monoclinic TlRb3Cs2F6 in C2/m, No. 12 by ML-r2SCAN+rVV10 -> effective mass of holes 5.1 mₑ
CuGePSe in Pmn21 by ML-r2SCAN meta-GGA -> estimated bandgap energy 0.00 eV
tetragonal ThOSe(001)/tetragonal Cu2ZnGeSe4(001) heterostructure by ML-r2SCAN+rVV10 with HSE06 band edges -> VBM of ThOSe relative to Cu2ZnGeSe4 -0.89 eV
Mo in Im-3m, dilute Se solute by ML-r2SCAN meta-GGA -> enthalpy of dissolution of the solute from its elemental form 1.50 eV
Si-Mg-Y-O-N glass (cation ratio Si:Mg:Y = 49:31:20, N/(N+O) = 0.36) by ML-r2SCAN meta-GGA (remark: a learned potential made the glass) -> estimated band gap (tail states included) 3.36 eV
orthorhombic SnSr2P4S10 in Pnma, No. 62 by ML-r2SCAN+rVV10 -> ΔEf -0.82 eV/atom
monoclinic Rh2Ru6Pd3Sc in Cm, No. 8, (011) surface by ML-r2SCAN meta-GGA -> work function φ 4.54 eV
Hf4As2P2Se3S in Pm by ML-r2SCAN meta-GGA -> modulus of rigidity 73 GPa
NbSrOx glass (Nb:Sr = 73:27) by ML-r2SCAN+rVV10 (remark: a learned potential made the glass) -> mass density 4.50 g/cm3
a-Y0.5Sc0.5O0.91N0.39/GaN insulator-semiconductor interface by ML-r2SCAN with hybrid band edges (remark: a learned potential made the glass; this method failed a lab check) -> conduction band offset (Y0.5Sc0.5O0.91N0.39 relative to GaN) 1.02 eV
IrPt2O6 in P42/mnm by ML-DFT (PBEsol) -> modulus of rigidity 84 GPa
MgZn3O4 in P-43m by ML-HSE06 hybrid DFT -> estimated bandgap energy 3.08 eV
β-In0.25Ga1.75O3/β-AlGaO3 on β-Al0.25Ga1.75O3(001) by an ML model of a dielectric-dependent hybrid + SOC (remark: this method failed a lab check) -> VBM of β-In0.25Ga1.75O3 relative to β-AlGaO3 0.13 eV
La2NiSi2 in Immm by ML-r2SCAN meta-GGA -> estimated bandgap energy 0.00 eV
stack of two Nb2HfSe6 monolayers by ML-r2SCAN+rVV10 (remark: this method failed a lab check) -> W_sep 0.343 J/m²
GeSn15C16 in I-43m, temperature: 300 by ML-r2SCAN meta-GGA -> isotopically pure average lattice thermal conductivity at 300 K (r2SCAN, BTE) 77 W m-1 K-1
cubic Ti4Pd3CaSe12 in Im-3, No. 204, (321) surface by ML-r2SCAN meta-GGA -> surface energy 0.47 J/m²
amorphous Al58K19Si15Sr8 oxide by ML-r2SCAN with HSE06's shift (remark: a learned potential made the glass; this method failed a lab check) -> estimated Tauc gap 5.48 eV
K2FeNp3O12 in P-1, Fe and Np on each other's sites, charge: 0 by ML-r2SCAN+U -> E_f (close antisite pair) 1.77 eV
Tl2GeCl6 in Fm-3m by ML-r2SCAN+rVV10 -> effective mass of electrons 0.44 mₑ
monoclinic Mg2Ra3Sb4 in C2/m, No. 12 by ML-r2SCAN meta-GGA -> modulus of rigidity 20.0 GPa
Ni4In2RhRuO12 in P1 by ML-r2SCAN meta-GGA -> B0 192 GPa
Li dissolved in Ag at 600 K by ML-r2SCAN meta-GGA -> segregation free energy at grain boundaries (ΔF_seg) -0.09 eV
RbBa2(N3)5 in P2/c by ML-r2SCAN meta-GGA -> B0 30.0 GPa
AlGaSb (Al fraction 0.5)–GaAs heterointerface (substrate: In0.75Al0.25P(001)) by ML-HSE06 + SOC (remark: this method failed a lab check) -> CBM of GaAs relative to Al0.5Ga0.5Sb -0.40 eV
Ge–Sb–Se glass (9 at.% Ge, 45 at.% Sb and 46 at.% Se) by ML-r2SCAN+D3 (remark: a learned potential made the glass) -> energy of formation per atom -0.10 eV/atom
Hf3Mn on a-ZrO2 by ML-r2SCAN meta-GGA (remark: a learned potential made the glass) -> unrelaxed W_sep 4.28 J/m²
hexagonal PdLaAs in P63/mmc, No. 194 by ML-r2SCAN, quasi-harmonic to first order -> r2SCAN-calculated average linear thermal expansivity at T = 300 K 11.5 ppm/K
monoclinic TiY3O6 in C2/m, No. 12 by ML-HSEsol -> high-frequency dielectric constant 4.04
Mg5Ni4Pt in P4/mmm by ML-r2SCAN meta-GGA -> B0 103 GPa
InNbMgOx glass (In:Nb:Mg = 51:29:20) by ML-r2SCAN+rVV10 (remark: a learned potential made the glass) -> ΔE_form -2.39 eV/atom
cubic IrRhTi2 in Fm-3m, No. 225, (110) surface by ML-r2SCAN meta-GGA -> surface energy 1.71 J/m²